README: all listed values are machine-learned estimates of what the stated method would give and should not be cited as calculations or measurements. Some random noise has been added.

According to ML-predicted HSE, the E_bind (> 0 is attractive) for neutral pair from neutral constituents for the ruthenium-iron pair (Ru(Si)–Fe(Si)) in zinc-blende Si0.5Ge0.5 (atomically ordered alloy) equals 0.4 eV.
For one tin atom in place of a host Si atom at an interface site in the NbAu2/Si(001) stack (remark: an idealized interface), the bulk-to-interface segregation energy at the ML-predicted r²SCAN level of theory is -0.59 eV.
ML-predicted r²SCAN best-site segregation energy for a single hafnium interstitial at the Ge(111) face beneath a layer of PtSi (remark: an idealized interface): -3.4 eV.
Checked the ML-predicted HSE pairing energy for neutral defects (isolated defects minus complex) for Be on C's site next to interstitial Cl in C (Fd-3m) and got 6.6 eV.
The ML-predicted r²SCAN result for the relaxed work of separation (impurity left on the energetically preferred surface) of SnO2(101) (rutile structure) covered first with 4.9e14 atoms/cm² of oxygen and then with Cu(111) (remark: not checked against measurements) is 1.9 J/m^2.
ML-predicted HSE | the Li$_{Ge}$–Cr$_{i}$ center in α-quartz GeO$_2$ (P3$_1$21, trigonal) | complex binding energy (neutral defects, energy released on pairing) | 9.46 eV
With ML-predicted HSE, the binding energy (positive if they attract) (between neutral defects) for Cl_As-V_As in cubic GaAs is about 2.0 eV.
With the ML-predicted HSE functional, the E_bind (neutral pair from neutral constituents, energy cost of separating the pair) for Re on Ge's site next to interstitial N in zinc-blende SiGe (F-43m, an ordered alloy) works out to 2.0 eV.
ML-predicted r²SCAN puts the dopant segregation energy (positive if the dopant prefers the semiconductor interior to every interface site) for a single platinum interstitial at the buried interface of GdSi-covered SiGe(001) (remark: an idealized interface) at about -4.5 eV.
Entry for an extra copper atom between lattice sites placed at the Zr2Rh-on-Ge(111) interface (remark: an idealized interface): ML-predicted r²SCAN best-site segregation energy (interface minus semiconductor interior) = about -1.57 eV.
